HgZnS (Hg content 62.5%)–In₀.₁₂₅Al₀.₃₁₂₅Ga₀.₅₆₂₅As₀.₅₆₂₅Sb₀.₄₃₇₅ heterointerface, coherently strained to (001)-oriented In₀.₈₇₅Ga₀.₁₂₅P / ML-HSE06+SOC (remark: this method failed a lab check) / conduction band discontinuity ΔE_c (positive if higher in In₀.₁₂₅Al₀.₃₁₂₅Ga₀.₅₆₂₅As₀.₅₆₂₅Sb₀.₄₃₇₅) 1.06 eV
Hg₀.₁₂₅Zn₀.₈₇₅S₀.₁₈₇₅Se₀.₈₁₂₅–GaAs heterointerface, coherently strained to (001)-oriented InP / ML-HSE06+SOC (remark: this method failed a lab check) / conduction band discontinuity ΔE_c (positive if higher in GaAs) -0.12 eV
SiGe (Ge content 93.75%)–Al₀.₃₇₅Ga₀.₆₂₅P₀.₅Sb₀.₅ heterointerface, coherently strained to (001)-oriented GaAs / ML-HSE06+SOC (remark: this method failed a lab check) / conduction band discontinuity ΔE_c (positive if higher in Al₀.₃₇₅Ga₀.₆₂₅P₀.₅Sb₀.₅) 0.11 eV
InAs0.5P0.5/InAs0.3125P0.6875 on GaSb(001) / ML-HSE06+SOC (remark: this method failed a lab check) / conduction band discontinuity ΔE_c (positive if higher in InAs₀.₃₁₂₅P₀.₆₈₇₅) 0.08 eV
InGaSb (In content 43.75%)–AlGaSb (Al content 62.5%) heterointerface, coherently strained to (001)-oriented AlAs₀.₂₅Sb₀.₇₅ / ML-HSE06+SOC (remark: this method failed a lab check) / conduction band discontinuity ΔE_c (positive if higher in Al₀.₆₂₅Ga₀.₃₇₅Sb) 0.44 eV
InGaAs (In content 81.25%)–InAlP (In content 62.5%) heterointerface, coherently strained to (001)-oriented InP / ML-HSE06+SOC (remark: this method failed a lab check) / conduction band discontinuity ΔE_c (positive if higher in In₀.₆₂₅Al₀.₃₇₅P) 0.93 eV
SiGe (Ge content 18.75%)–AlAsSb (Sb content 50%) heterointerface, coherently strained to (001)-oriented Ge / ML-HSE06+SOC (remark: this method failed a lab check) / conduction band discontinuity ΔE_c (positive if higher in AlAs₀.₅Sb₀.₅) 0.50 eV
Al0.5Ga0.5As/In0.875Ga0.125P on GaAs0.9375Sb0.0625(001) / ML-HSE06+SOC (remark: this method failed a lab check) / conduction band discontinuity ΔE_c (positive if higher in In₀.₈₇₅Ga₀.₁₂₅P) -0.53 eV
GaSb–Al₀.₈₇₅Ga₀.₁₂₅As₀.₈₇₅P₀.₁₂₅ heterointerface, coherently strained to (110)-oriented GaAs / ML-HSE06+SOC (remark: this method failed a lab check) / conduction band discontinuity ΔE_c (positive if higher in Al₀.₈₇₅Ga₀.₁₂₅As₀.₈₇₅P₀.₁₂₅) 0.18 eV
InGaAs (In content 68.75%)–AlGaP (Al content 37.5%) heterointerface, coherently strained to (001)-oriented In₀.₆₂₅Al₀.₃₇₅As / ML-HSE06+SOC (remark: this method failed a lab check) / conduction band discontinuity ΔE_c (positive if higher in Al₀.₃₇₅Ga₀.₆₂₅P) 0.48 eV
Ge–CdMgS (Cd content 87.5%) heterointerface, coherently strained to (001)-oriented AlAs / ML-HSE06+SOC (remark: this method failed a lab check) / conduction band discontinuity ΔE_c (positive if higher in Cd₀.₈₇₅Mg₀.₁₂₅S) -0.38 eV
SiGe (Ge content 40.625%)–SiSn (Sn content 6.25%) heterointerface, coherently strained to (001)-oriented Si₀.₂₅Ge₀.₇₅ / ML-HSE06+SOC (remark: this method failed a lab check) / conduction band discontinuity ΔE_c (positive if higher in Si₀.₉₃₇₅Sn₀.₀₆₂₅) -0.21 eV
In₀.₃₇₅Ga₀.₆₂₅As₀.₉₃₇₅Sb₀.₀₆₂₅–SiGe (Ge content 81.25%) heterointerface, coherently strained to (001)-oriented GaAs / ML-HSE06+SOC (remark: this method failed a lab check) / conduction band discontinuity ΔE_c (positive if higher in Si₀.₁₈₇₅Ge₀.₈₁₂₅) 0.36 eV
In₀.₃₇₅Ga₀.₆₂₅As₀.₈₇₅Sb₀.₁₂₅–GaAs heterointerface, coherently strained to (001)-oriented Al₀.₁₂₅Ga₀.₈₇₅As / ML-HSE06+SOC (remark: this method failed a lab check) / conduction band discontinuity ΔE_c (positive if higher in GaAs) 0.32 eV
InP0.6875Sb0.3125/GaSb on InAs(110) / ML-HSE06+SOC (remark: this method failed a lab check) / conduction band discontinuity ΔE_c (positive if higher in GaSb) 0.59 eV
GaAs0.5625P0.4375/GaAs0.6875Sb0.3125 on GaSb(001) / ML-HSE06+SOC (remark: this method failed a lab check) / conduction band discontinuity ΔE_c (positive if higher in GaAs₀.₆₈₇₅Sb₀.₃₁₂₅) -0.02 eV